# Values estimated by a neural network for real and hypothetical materials

| Formula | Symmetry | Method | Transverse sound speed [km/s] |
|---|---|---|---|
| intermetallic Hf₅GaBi₂Pt₃ | P1, no. 1 | ML-r2SCAN | 1.97 |
| intermetallic DyMnRu₄ | Pbam, no. 55 | ML-r2SCAN | 2.47 |
| O₃PV₈ | Cmmm, no. 65 | ML-r2SCAN | 4.24 |
| Ga₄Mg₂Pt₄SmZn₂ | Cm, no. 8 | ML-r2SCAN | 1.90 |
| CaHg2Cd2Se5 | I-4m2 | ML-r²SCAN+rVV10 | 1.29 |
| intermetallic Nd₂AlZn₄Sn₃ | P4̄m2, no. 115 | ML-r2SCAN | 1.99 |
| GeIr₃Te₂ | P3̄m1, no. 164 | ML-r2SCAN | 1.75 |
| intermetallic Ti₃Fe₂Pd | P4/mmm, no. 123 | ML-r2SCAN | 2.89 |